Every entry in this file is a machine-learned estimate of what the listed functional would return, not a calculated or measured result. Some random noise has been added.

The ML-predicted r²SCAN+rVV10 value of the relaxed film-substrate work of separation for the Al<sub>3</sub>Sc (111)/TiSi<sub>2</sub> (111) (C49 structure) stack with H at an areal density of 4.9 nm^-2 between the layers (remark: this method has passed no lab check, and failed one on pairs that react) is 1.6 J m⁻².
Question: For Te on the Si sublattice at the buried interface of a-SrO-covered SiGe (100) (remark: an idealized interface; a learned potential made the glass), what is the segregation energy per atom (most stable interface position minus a position inside the semiconductor) in ML-predicted r2SCAN meta-GGA? Answer: -0.9 eV.
System: a single Fe interstitial placed at the Pt-on-Si (110) interface (remark: an idealized interface); functional: ML-predicted r2SCAN meta-GGA; solute segregation energy (energy with the dopant at its preferred interface site less that with it in the semiconductor): -1.83 eV.
Here the association energy for neutral pair from neutral constituents (energy cost of separating the pair) for Zn on B's site next to interstitial H in hexagonal BN is given by ML-predicted HSE06 hybrid DFT as 5.76 eV.
Method: ML-predicted r²SCAN+rVV10; property: relaxed film-substrate work of separation; structure: Al (111) bonded to TiSi<sub>2</sub> (010) (C49 structure) with 13.6 B atoms per square nanometre in between (remark: this method has passed no lab check, and failed one on pairs that react); value: about 2.23 J m⁻².
Method: ML-predicted HSE06 hybrid DFT; property: binding energy (positive if they attract) (between neutral defects); structure: Cr on C's site next to Sb on C's site in C (Fd-3m); value: 4.9 eV.
In ML-predicted HSE06 hybrid DFT, the capture energy (drop in energy on adding one neutral interstitial to the neutral cluster) associated with an interstitial Cl atom held at a vacant site bordered by two Sb in substitutional positions in diamond-cubic germanium (Fd-3m) is 2.7 eV.
